Estimated by a model fitted to DFT

| Compound | Space group | Case | Functional | Remark | Result |
|---|---|---|---|---|---|
| β-Ga2O3 | C2/m | Cu on Ga's site next to interstitial Ga | ML-DFT-HSE06 | - | Eb (energy released on pairing) for EF = Ev + Eg/2 3.25 eV |
| cubic calcium difluoride | #225 | N–Zr defect pair (N_F–Zr_Ca) | surrogate DFT-HSE06 | - | Eb (energy released on pairing) for N_F²⁻ + Zr_Ca⁰ ⇌ (N_F–Zr_Ca)²⁻ 0.88 eV |
| rutile TiO2 | P42/mnm | P on Ti's site next to Zn on Ti's site | surrogate DFT-HSE06 | - | Eb (energy released on pairing) for P_Ti⁻ + Zn_Ti²⁻ ⇌ (P_Ti–Zn_Ti)³⁻ 0.11 eV |
| monoclinic ordered Hf0.5Zr0.5O2 | #7 | Li–N defect pair (Li_Zr–N_O), alloy in an ordered configuration | ML-predicted DFT-HSE06 | shallow levels aren't counted | (4-/2-) defect level below the bottom of the conduction band 2.75 eV |
| beta-Si3N4 | P63/m | P on N's site next to P on Si's site | ML-estimated DFT-HSE06 | - | Eb (energy released on pairing) for neutral defects 1.48 eV |
| 4H-SiC | P63mc | Sc on Si's site next to interstitial N | ML-estimated DFT-HSE06 | - | Eb (energy released on pairing) for Sc_Si⁰ + N_i⁺ ⇌ (Sc_Si–N_i)⁺ 1.35 eV |
| α-quartz SiO2 | P3221 | Na on Si's site next to interstitial H | ML-estimated DFT-HSE06 | - | Eb (energy released on pairing) for EF = Ev + Eg/2 4.19 eV |
| wurtzite beryllium monoxide | #186 | Nb–P defect pair (Nb_Be–P_O) | ML-estimated DFT-HSE06 | - | Eb (energy released on pairing) for Nb_Be³⁺ + P_O⁺ ⇌ (Nb_Be–P_O)⁴⁺ -0.64 eV |
| cubic BAs | F-43m | Cu on B's site next to Li on B's site | ML-DFT-HSE06 | shallow levels aren't counted | (0/+) defect level above the top of the valence band 0.1 eV |
| monoclinic hafnium(IV) oxide | - | In–Y defect pair (In_Hf–Y_Hf) | surrogate DFT-HSE06 | - | Eb (energy released on pairing) for neutral defects 1.06 eV |
| zircon-type hafnium(IV) silicate | - | vacancy-mediated Br diffusion on the O sublattice, singly positive | surrogate DFT-r2SCAN | - | migration barrier 4.33 eV |
| c-diindium trioxide | - | Re–vacancy defect pair (Re_In–V_O) | ML-predicted DFT-HSE06 | shallow levels aren't counted | (2+/3+) defect level above the top of the valence band 1.9 eV |
| hexagonal lanthanum sesquioxide | #164 | Sb–Y defect pair (Sb_La–Y_La) | ML-estimated DFT-HSE06 | - | Eb (energy released on pairing) for Sb_La²⁺ + Y_La⁰ ⇌ (Sb_La–Y_La)²⁺ 0.22 eV |
| MgO | Fm-3m | Lu on Mg's site next to P on O's site | ML-DFT-HSE06 | - | Eb (energy released on pairing) for Lu_Mg⁺ + P_O⁺ ⇌ (Lu_Mg–P_O)²⁺ -0.34 eV |
| monoclinic zirconium(IV) oxide | - | Mg–W defect pair (Mg_Zr–W_Zr) | ML-estimated DFT-HSE06 | shallow levels aren't counted | (3-/2-) defect level above the top of the valence band 5.16 eV |
| rhombohedral lanthanum aluminium oxide | #167 | In–Mg defect pair (In_Al–Mg_Al) | ML-predicted DFT-HSE06 | shallow levels aren't counted | (+/2+) defect level above the top of the valence band 0.13 eV |
| indium monophosphide | - | Be–Fe defect pair (Be_In–Fe_In) | surrogate DFT-HSE06 | - | Eb (energy released on pairing) for Be_In⁻ + Fe_In⁰ + h⁺ ⇌ (Be_In–Fe_In)⁰ 0.22 eV |
| sapphire (aluminum(III) oxide) | - | Cl–W defect pair (Cl_O–W_Al) | ML-predicted DFT-HSE06 | - | Eb (energy released on pairing) for Cl_O⁻ + W_Al²⁻ ⇌ (Cl_O–W_Al)³⁻ 2.2 eV |
| aluminium arsenide | - | migration of the P interstitial, net charge 0 | estimated DFT-r2SCAN | - | migration barrier 0.91 eV |
| zinc-blende GaSb | F-43m | vacancy of Sb next to interstitial N | estimated DFT-HSE06 | shallow levels aren't counted | (2-/0) defect level above the top of the valence band 0.68 eV |
| elemental silicon | - | As–Sc defect pair (As_Si–Sc_Si) | ML-estimated DFT-HSE06 | - | Eb (energy released on pairing) for EF = Ev + Eg/2 0.96 eV |
| gallium mononitride | - | O–Te defect pair (O_N–Te_N) | ML-DFT-HSE06 | shallow levels aren't counted | (0/2+) defect level above the top of the valence band 3.12 eV |
| BN | F-43m | Sr on B's site next to a vacancy of B | ML-DFT-HSE06 | - | Eb (energy released on pairing) for Sr_B⁻ + V_B⁰ ⇌ (Sr_B–V_B)⁻ 3.09 eV |
| aluminium nitride | - | Y–C defect pair (Y_Al–C_i) | ML-predicted DFT-HSE06 | - | Eb (energy released on pairing) for Y_Al⁰ + C_i⁴⁺ ⇌ (Y_Al–C_i)⁴⁺ 0.47 eV |
| ZnTe | F-43m | N on Te's site next to S on Te's site | estimated DFT-HSE06 | - | Eb (energy released on pairing) for neutral defects 0.04 eV |
| cuprite red copper oxide | - | migration of the Pt interstitial, net charge 0 | ML-predicted DFT-HSE06 | - | migration barrier 0.98 eV |
| tetragonal SrTiO3 | I4/mcm | Sc on Ti's site next to interstitial Cu | ML-estimated DFT-HSE06 | shallow levels aren't counted | (0/+) defect level above the top of the valence band 1.68 eV |
| monoclinic indium gallium zinc oxide | #10 | Ca–Sb defect pair (Ca_Ga–Sb_In), alloy in an ordered configuration | surrogate DFT-HSE06 | shallow levels aren't counted | (+/2+) defect level above the top of the valence band 0.02 eV |
| sinoite (disilicon dinitride oxide) | - | C–P defect pair (C_N–P_N) | surrogate DFT-HSE06 | shallow levels aren't counted | (+/2+) defect level above the top of the valence band 0.41 eV |
| rutile tin(IV) oxide | - | Si–Ti defect pair (Si_Sn–Ti_Sn) | ML-DFT-HSE06 | shallow levels aren't counted | (+/2+) defect level above the top of the valence band 0.2 eV |
| germanium | - | As–C defect pair (As_Ge–C_i) | ML-predicted DFT-HSE06 | shallow levels aren't counted | (0/+) defect level above the top of the valence band 0.38 eV |
| zircon-type ZrSiO4 | - | migration of the vanadium interstitial, net charge +5 | estimated DFT-r2SCAN | - | migration barrier 0.92 eV |